Output of a DFT surrogate for known or invented materials.

We ran ML-r²SCAN on tetragonal YbCo₆NiBi₂As₂ (space group P4/nmm, tetragonal) and found that its modulus of elasticity in shear is 43 GPa.